{"compound": "amorphous Hf52Zr22Sc17Y9 oxide", "method": "ML-r2SCAN with HSE06's shift", "remark": "a learned potential made the glass; this method failed a lab check", "estimated Tauc band gap [eV]": 5.32}
{"compound": "AlMgLa₃Se₇", "space_group": "P6₃, #173", "method": "ML-r2SCAN+rVV10", "bulk modulus K [GPa]": 53}
{"compound": "Mg8Bi2Se8S3", "space_group": "P63/mmc", "method": "ML-r2SCAN", "ε_inf": 7.41}
{"compound": "R-3m KPrO2(0001) on Ia-3 Sc2O3(110)", "method": "ML-r2SCAN+rVV10 with HSE06 band edges", "remark": "4f levels left out", "ΔE_v (KPrO₂ relative to Sc₂O₃) [eV]": 1.80}
{"compound": "ZnWO4", "space_group": "P2/c", "method": "ML-r2SCAN+U", "remark": "without LO-TO splitting", "highest-frequency Γ mode without LO–TO splitting [1/cm]": 899}
{"compound": "Cmcm ZrSi2(010) on Pnma LaBO3(011)", "method": "ML-r2SCAN+rVV10 with HSE06 band edges", "remark": "this method failed a lab check", "n-type Schottky barrier height [eV]": 1.91}
{"compound": "junction between GaP₀.₆₈₇₅As₀.₃₁₂₅ and Hg₀.₂₅Zn₀.₂₅Cd₀.₀₆₂₅Mg₀.₄₃₇₅Se grown on InP(001)", "method": "ML-HSE06 with spin–orbit coupling", "remark": "this method failed a lab check", "ΔE_c (Hg₀.₂₅Zn₀.₂₅Cd₀.₀₆₂₅Mg₀.₄₃₇₅Se relative to GaAs₀.₃₁₂₅P₀.₆₈₇₅) [eV]": -0.23}
{"compound": "AgPd₃Ca₄", "space_group": "Im-3m, #229", "method": "ML-r2SCAN", "E_form [eV per atom]": -0.57}
{"compound": "AgAsWO₆ (0001)", "space_group": "P312, #149", "system": "from the bulk band edges", "method": "ML-r2SCAN", "ionization potential (IP) [eV]": 5.44}
{"compound": "BeGeAs₂", "space_group": "I-42d, #122", "system": "Ge_As center", "method": "ML-HSE06", "remark": "further charges may be stable", "ε(0/-1) − E_v [eV]": 0.24}
{"compound": "junction between KNbO₃ and YInO₃ grown on KTaO₃(001)", "method": "an ML model of a dielectric-dependent hybrid with spin–orbit coupling", "remark": "this method failed a lab check", "ΔE_v (KNbO₃ relative to YInO₃) [eV]": 0.01}
{"compound": "Ag₈Mg₁₅DyLa₃Ca₅", "space_group": "C222, #21", "method": "ML-r2SCAN", "orientation-averaged linear expansion coefficient α(300 K) [10⁻⁶/K]": 16.8}
{"compound": "Zr₃LiN₄ (111)", "space_group": "Pm-3m, #221", "method": "ML-r2SCAN", "electron work function [eV]": 2.90}
{"compound": "SnGa₅Sb₃Te", "space_group": "P1, #1", "method": "ML-r2SCAN+rVV10", "bulk modulus K [GPa]": 52}
{"compound": "film of Bi(0001) on Sr-ended orthorhombic perovskite-type SrZrO₃(101)", "method": "ML-r2SCAN+rVV10", "remark": "this method failed a lab check", "work of separation (WoS) [J m-2]": 0.37}
{"compound": "amorphous Ge37Si9Te33Se21", "method": "an ML model of a learned potential", "density ρ [g/cc]": 4.75}